Estimates, from a fitted model

# ML-estimated band gap [eV]
WS₁.₉₈O₀.₀₂, 2.1
Al₃BiBr₁₀Se, 2.7
HInS₂, 3.0
CaCd₂N₂, 1.2
CaH₃O₅P, 7.5
potassium tetrachlorostannate(II), 3.9
Ge₀.₆₄Sn₀.₃₆O₂, 4.1
FeGaS₃, 1.4
AgSb₀.₉Sc₀.₁Se₂, 0.8
LaMg₂O₆V, 3.2
N₂O₃Y₄, 2.9
La₂S₄Zn, 2.7
PdGe₀.₈Si₀.₂Se₃, 1.6
Cl₃Lu₂N, 3.5
Ba₆.₈₅Sr₀.₁₅Cl₂F₁₂, 8.6
AgInMg₂S₄, 2.8